Approximate values from a learned model for possibly hypothetical materials (not first-principles results).

compound	space group	case	method	remark	result
LiSn3Bi5S11 (11-20)	P3m1	-	ML-r2SCAN+rVV10	-	ionization potential 5.00 eV
TaSrGa	Ima2	-	ML-DFT-r2SCAN	-	shear modulus μ 31.8 GPa
Ni3Sn4/Ga2AsSb (110) contact	-	-	ML-r2SCAN with HSE06 band edges	this method failed a lab check	n-type barrier height 0.20 eV
NiHgTeSe	P-42m	-	ML-r2SCAN, quasi-harmonic to first order	-	r²SCAN orientation-averaged coefficient of linear thermal expansion at 300 K 7.1 ×10⁻⁶ K⁻¹
monolayer BiOBr on Ir(111)	-	-	ML-r2SCAN+rVV10 with HSE06 band edges	this method failed a lab check	n-type barrier height 0.02 eV
orthorhombic scandium(III) molybdate	-	Cl substituting for O	ML-DFT-HSE06	further charges may be stable	(0/+) CTL above the VBM 3.93 eV
amorphous Si0.9Mg0.1OxNy (N/(N+O) = 0.19)	-	-	ML-r2SCAN+rVV10	a learned potential made the glass	Young's modulus E 99 GPa
monoclinic terbium oxide hydroxide (10-1)	-	-	ML-DFT-r2SCAN	-	surface energy σ 0.70 J/m²
BaScHS3	C2/m	-	ML-HSE06+D3	-	predicted band gap 2.41 eV
AuRhSO6	P-31c	-	ML-DFT-r2SCAN	-	conduction-band effective mass 1.69 mₑ
ordered PdCo2Ge0.5Si0.5 (112)	P4/mmm	-	ML-DFT-r2SCAN	-	work function Φ 4.75 eV
amorphous B0.7Ti0.3	-	-	ML-DFT-r2SCAN	a learned potential made the glass	formation energy E_f -0.50 eV atom⁻¹
Li2Mn2AlTe5	P21	-	ML-DFT-r2SCAN	-	bulk elastic modulus 28.0 GPa
Zn4Si3Ag6Hg2Se9S6	C2	-	ML-r2SCAN+rVV10	-	conduction-band effective mass 0.177 mₑ
Ca4ScIn5 (100)	P4/mmm	-	ML-r2SCAN+rVV10	-	work function Φ 3.46 eV
dysprosium sesquioxide (Dy2O3)	C2/m	H at an interstitial site, in the growth that favours it most	ML-r2SCAN with HSE06 band edges	further charges may be stable	defect formation energy E^f for a mid-gap Fermi level 1.14 eV
film of TiAl (101) on YPO4 (100) (zircon type)	-	-	ML-r2SCAN+rVV10	this method failed a lab check	work of interfacial separation per unit area 0.94 J/m²
C14H10N4O6Se	P-1	-	ML-DFT-HSE06	-	predicted band gap 2.61 eV
ZnCrO3 (312)	P-1	-	ML-DFT-r2SCAN	-	surface energy σ 0.96 J/m²
GeNbSbO5	P212121	-	ML-evGW0	-	predicted band gap 3.60 eV
Ag2Pd3PtAl2 (01-12)	P3m1	-	ML-DFT-r2SCAN	-	surface energy σ 1.36 J/m²
a-SiO2/a-HfO2 interface with Dy–Sr oxide interlayer (cation ratio 75:25)	-	-	ML-DFT-r2SCAN	a learned potential made the glass; this method failed a lab check; the HfO2 is largely crystalline	Vth change -0.622 V
lithium aluminum molybdate (LiAlMo2O8)	P-1	Al vacancy	ML-r2SCAN with HSE06 band edges	further charges may be stable	acceptor ionization energy (-/0) 1.82 eV
amorphous Ni61Al22Co17	-	-	ML-DFT-r2SCAN	a learned potential made the glass; the modulus is about 15% above a fully relaxed glass's	Young's modulus E 131 GPa